# Surrogate-model predictions for known or invented materials (not first-principles results)

compound  method  remark  Young's modulus (Y) [GPa]
amorphous Si0.49Al0.44B0.07O1.4N0.23  ML-r2SCAN+rVV10  a learned potential made the glass  111
amorphous Nb66Sr27Zr7 oxynitride with 13% N  ML-r2SCAN+rVV10  a learned potential made the glass  77
amorphous Ge62Hf15La14Zr9 oxide  ML-r2SCAN+rVV10  a learned potential made the glass  81
amorphous Al39W30La18Sc13 oxide  ML-r2SCAN+rVV10  a learned potential made the glass  78
amorphous P66Te13S21 (at.%)  ML-r2SCAN+rVV10  a learned potential made the glass  22
amorphous Mg3Ge18Se79 (at.%)  ML-r2SCAN+rVV10  a learned potential made the glass  14
amorphous (TiO2)0.744(Nb2O5)0.111(WO3)0.144  ML-r2SCAN+rVV10  a learned potential made the glass  92
amorphous Al17Te13Se14S56 (at.%)  ML-r2SCAN+rVV10  a learned potential made the glass  21
amorphous Al0.83Y0.1Si0.07O1.36N0.12  ML-r2SCAN+rVV10  a learned potential made the glass  149
amorphous In23Ge6Te30Se41 (at.%)  ML-r2SCAN+rVV10  a learned potential made the glass  25
amorphous (Nb2O5)0.351(TiO2)0.324(HfO2)0.324  ML-r2SCAN+rVV10  a learned potential made the glass  95
amorphous Si0.59Y0.41O1.07N0.48  ML-r2SCAN+rVV10  a learned potential made the glass  117
amorphous Mo87Si13 oxide  ML-r2SCAN+rVV10  a learned potential made the glass  41
amorphous HfO2–SiO2–GeO2 (42 mol% HfO2, 42 mol% SiO2, 16 mol% GeO2)  ML-r2SCAN+rVV10  a learned potential made the glass  84
amorphous Si66Te6Se28 (at.%)  ML-r2SCAN+rVV10  a learned potential made the glass  51
amorphous Si62N38 (mass density 2.063 g cm⁻³)  ML-r2SCAN+rVV10  a learned potential made the glass  110
amorphous Nb6Sb14Te80 (at.%)  ML-r2SCAN+rVV10  a learned potential made the glass  21
amorphous (WO3)0.758(La2O3)0.242  ML-r2SCAN+rVV10  a learned potential made the glass  46
amorphous Ti0.76Si0.14B0.1O0.78N0.78  ML-r2SCAN+rVV10  a learned potential made the glass  151
amorphous (ZrO2)0.639(Bi2O3)0.265(Nb2O5)0.095  ML-r2SCAN+rVV10  a learned potential made the glass  83
amorphous Nb46Zr20Fe17Si17 (at.%)  ML-r2SCAN meta-GGA  a learned potential made the glass; the modulus is about 15% above a fully relaxed glass's  125
amorphous (In2O3)0.481(MgO)0.311(GeO2)0.207  ML-r2SCAN+rVV10  a learned potential made the glass  107
amorphous (SiO2)0.675(La2O3)0.325  ML-r2SCAN+rVV10  a learned potential made the glass  76
amorphous Fe66W24Ti10 (at.%)  ML-r2SCAN meta-GGA  a learned potential made the glass; the modulus is about 15% above a fully relaxed glass's  155